Surrogate-model predictions

Q: What does ML-predicted r2SCAN+rVV10 give for a film of cubic Pd (100) on orthorhombic LaInO3 (100) (remark: this method failed a lab check: work of separation)?
A: The work of interfacial separation is 1.7 J/m².

Q: What does ML-predicted r2SCAN+rVV10 give for Cmcm TaB(010) on Fm-3m KH(110) (remark: this method failed a lab check: work of separation)?
A: The work of interfacial separation is 1.3 J/m².

Q: What does ML-predicted r2SCAN+rVV10 give for P63/mmc Os(0001) on P4/mmm FePd(101)?
A: The work of interfacial separation is 4.9 J/m².

Q: What does ML-predicted r2SCAN+rVV10 give for a film of tetragonal Ga2Te5 (100) on tetragonal SrZnF4 (112)?
A: The work of interfacial separation is 0.4 J/m².

Q: What does ML-predicted r2SCAN+rVV10 give for Pm-3m NbIr3(110) on Pm-3m LaSn3(110)?
A: The work of interfacial separation is 3.7 J/m².

Q: What does ML-predicted r2SCAN+rVV10 give for Pm-3m ThRh3(111) on R-3m B13C2(01-12)?
A: The work of interfacial separation is 4.4 J/m².

Task: estimate the ML-predicted r2SCAN+rVV10 result for a film of tetragonal ZnSiAs2 (100) on cubic Ge (100).
Answer: work of interfacial separation 1.3 J/m²

Task: estimate the ML-predicted r2SCAN+rVV10 result for Ce (111) deposited on Sc-terminated aluminium diboride-type ScB2 (0001) (remark: this method has passed no lab check, and failed one on pairs that react).
Answer: work of separation (WoS) 2.2 J/m²

Task: estimate the ML-predicted r2SCAN+rVV10 result for a film of cubic ZrRu (111) on hexagonal PbI2 (0001) [4H polytype] (remark: this method failed a lab check: work of separation).
Answer: work of interfacial separation 1.2 J/m²

Q: What does ML-predicted r2SCAN+rVV10 give for Pm-3m LaZn(111) on Fd-3m ZrW2(111)?
A: The work of interfacial separation is 4 J/m².

Task: estimate the ML-predicted r2SCAN+rVV10 result for a film of tetragonal MgGeP2 (001) on rhombohedral CuInO2 (11-20).
Answer: work of interfacial separation 1.4 J/m²

Q: What does ML-predicted r2SCAN+rVV10 give for a film of orthorhombic PdSi (101) on cubic CoSi2 (111)?
A: The work of interfacial separation is 2.3 J/m².

Task: estimate the ML-predicted r2SCAN+rVV10 result for a film of tetragonal NbGa3 (112) on cubic PrHg (110).
Answer: work of interfacial separation 2.2 J/m²

Task: estimate the ML-predicted r2SCAN+rVV10 result for a film of SiO2 (001) (I-42d) on tetragonal Bi2MgO6 (100).
Answer: work of interfacial separation 2.2 J/m²

Q: What does ML-predicted r2SCAN+rVV10 give for a film of tetragonal CoPt (101) on cubic Rb2O (110) (remark: this method failed a lab check: work of separation)?
A: The work of interfacial separation is 0.9 J/m².

Q: What does ML-predicted r2SCAN+rVV10 give for a film of hexagonal InN (10-10) on cubic BeSe (110)?
A: The work of interfacial separation is 1.1 J/m².

Task: estimate the ML-predicted r2SCAN+rVV10 result for Cmcm TaB(001) on Pnma PdSi(101).
Answer: work of interfacial separation 4 J/m²

Q: What does ML-predicted r2SCAN+rVV10 give for a film of orthorhombic SnS (100) on cubic BaF2 (111)?
A: The work of interfacial separation is 0.3 J/m².

Task: estimate the ML-predicted r2SCAN+rVV10 result for a film of cubic NbO (110) on monoclinic Nb2Se3 (10-1).
Answer: work of interfacial separation 1 J/m²

Q: What does ML-predicted r2SCAN+rVV10 give for Fd-3m ZrW2(100) on P42/ncm AuBr(001) (remark: this method failed a lab check: work of separation)?
A: The work of interfacial separation is 1.9 J/m².

Task: estimate the ML-predicted r2SCAN+rVV10 result for a film of tetragonal NbPd3 (101) on cubic LaNi2 (111).
Answer: work of interfacial separation 3.3 J/m²

Q: What does ML-predicted r2SCAN+rVV10 give for a film of tetragonal KAgO (110) on monoclinic GdTaO4 (001)?
A: The work of interfacial separation is 0.8 J/m².

Q: What does ML-predicted r2SCAN+rVV10 give for Pbcm PbO(100) on R-3m Cs2O(0001)?
A: The work of interfacial separation is 0.3 J/m².

Q: What does ML-predicted r2SCAN+rVV10 give for a film of hexagonal Mn5Ge3 (10-10) on cubic TbZn (100)?
A: The work of interfacial separation is 3.1 J/m².